Predictions of a model fitted to DFT for known or invented materials

[ML-r²SCAN] Ba4Mg3Ga2Pd (#189): bulk modulus B = 24.6 GPa
[ML-HSE] AlCd7GaTe7Se3 (C2/c): estimated band gap = 1.60 eV
[ML-r²SCAN+rVV10] melt-quenched amorphous (Ga2O3)0.29(SnO2)0.581(ZnO)0.129 (remark: a learned potential made the glass): density = 6.03 g/cc
[ML-r²SCAN with HSE06's shift] melt-quenched amorphous Ge6Te52Se42 (at.%) (remark: a learned potential made the glass; this method failed a lab check): estimated Tauc optical gap = 0.75 eV
[ML-r²SCAN with hybrid band edges] amorphous Ge0.6Zr0.4O2 on InGaAs2 (remark: a learned potential made the glass; this method failed a lab check): electron injection barrier = 2.26 eV
[ML-r²SCAN with HSE06 band edges] LuRhO3 perovskite, substitutional Bi on the Lu site (Bi_Lu), in the growth that favours it most (remark: further charges may be stable): defect formation energy E^f for a mid-gap Fermi level = 0.71 eV
[ML-r²SCAN] La2ZrS5 (#62): static dielectric constant κ = 21.2
[ML-HSE06 with spin–orbit coupling] InSb0.375P0.625/Ga0.9375Al0.0625Sb interface (substrate: InP0.6875Sb0.3125(001)) (remark: this method failed a lab check): conduction band step from InP0.625Sb0.375 to Al0.0625Ga0.9375Sb = 0.51 eV